Values estimated by a neural network for materials that may not exist (not simulated directly):

amorphous Zr49Mg26Ti25 / ML-r2SCAN (remark: a learned potential made the glass; the modulus is about 15% above a fully relaxed glass's) / elastic modulus 65 GPa